Q: What does ML-r2SCAN+U give for Ga2VPtO6 (space group C2/c, no. 15)?
A: The shear modulus is 65 GPa.

Task: estimate the ML-PBEsol result for Li2FePd2 (space group Ibam, no. 72).
Answer: shear modulus 31.1 GPa

Task: estimate the ML-r2SCAN result for TcO2 (space group I41/amd).
Answer: shear modulus 68 GPa

Task: estimate the ML-r2SCAN+rVV10 result for SrZn(CO3)2 (space group R-3, no. 148).
Answer: shear modulus 33.0 GPa

Q: What does ML-r2SCAN give for MgIrIn4 (space group I4/mcm)?
A: The shear modulus is 26.3 GPa.

Task: estimate the ML-r2SCAN+U result for FeY2O4 (space group I41/amd).
Answer: shear modulus 49 GPa

Task: estimate the ML-r2SCAN result for Ca6Mg9V5Ge10Au9 (space group P4/mmm).
Answer: shear modulus 41.4 GPa

Q: What does ML-PBEsol give for Sc2V5Co6Sb7 (space group I-4m2)?
A: The shear modulus is 60 GPa.

Q: What does ML-r2SCAN give for Hf6Mn2Cu4Ir3Rh (space group Fm-3m, no. 225)?
A: The shear modulus is 58 GPa.

Q: What does ML-r2SCAN give for La3Ga2 (space group C2/c, no. 15)?
A: The shear modulus is 19.9 GPa.

Task: estimate the ML-r2SCAN+U result for Sc11W12MoS48 (space group P2/m).
Answer: shear modulus 23.9 GPa

Q: What does ML-r2SCAN+rVV10 give for RaHSeF (space group Pm, no. 6)?
A: The shear modulus is 13.1 GPa.